AlCa4Cu3 (Cm, #8) / ML-r²SCAN / single-crystal elastic constant C11 51 GPa
GaLi2Pt3 (P4/mmm, #123) / ML-r²SCAN / single-crystal elastic constant C11 231 GPa
Bi11PdRh2 (P-1, #2) / ML-r²SCAN+rVV10 / single-crystal elastic constant C11 106 GPa
Ra2Ag2TeSeF2 (I-42m) / ML-r²SCAN / single-crystal elastic constant C11 81 GPa
Mg6Pt3Sr2 (P-62m, #189) / ML-r²SCAN / single-crystal elastic constant C11 86 GPa
BaGaMg2Pd (P4/mmm, #123) / ML-r²SCAN / single-crystal elastic constant C11 123 GPa
CuNiTiZn (I-4m2, #119) / ML-r²SCAN / single-crystal elastic constant C11 218 GPa
AuInLaSr (Amm2, #38) / ML-r²SCAN / single-crystal elastic constant C11 61 GPa
Al4Ba5Sc4 (C2/m, #12) / ML-r²SCAN / single-crystal elastic constant C11 45 GPa
In6MgN (P-1, #2) / ML-r²SCAN / single-crystal elastic constant C11 67 GPa
MnZnRhGa (F-43m) / ML-r²SCAN / single-crystal elastic constant C11 157 GPa
Au2FeGa2MnZn2 (P4mm, #99) / ML-r²SCAN / single-crystal elastic constant C11 149 GPa
C16H20CuB4O6 (P-1) / ML-r²SCAN+rVV10 / single-crystal elastic constant C11 28 GPa
AsSe2Si2 (R-3m, #166) / ML-r²SCAN+rVV10 / single-crystal elastic constant C11 145 GPa
As3BiSc6Se2 (Pm, #6) / ML-r²SCAN+rVV10 / single-crystal elastic constant C11 152 GPa
Cu3O6S2Sn3 (R-3m, #166) / ML-r²SCAN+rVV10 / single-crystal elastic constant C11 180 GPa
As4MnPd3Sr2 (P-4m2, #115) / ML-r²SCAN / single-crystal elastic constant C11 129 GPa
C6Hf5Nb4 (C2/m, #12) / ML-r²SCAN / single-crystal elastic constant C11 388 GPa
AlIrLa2 (F-43m, #216) / ML-r²SCAN / single-crystal elastic constant C11 101 GPa
AsGaSe3 (Cmc2_1, #36) / ML-r²SCAN+rVV10 / single-crystal elastic constant C11 81 GPa
Ge9H13CuIN9S3 (P-1) / ML-r²SCAN+rVV10 / single-crystal elastic constant C11 44 GPa
Ho3Mg5 (P-62m) / ML-r²SCAN / single-crystal elastic constant C11 68 GPa
La2Ir4SbAs3 (P-4m2) / ML-r²SCAN / single-crystal elastic constant C11 218 GPa
RhSr4 (Fdd2, #43) / ML-r²SCAN / single-crystal elastic constant C11 34 GPa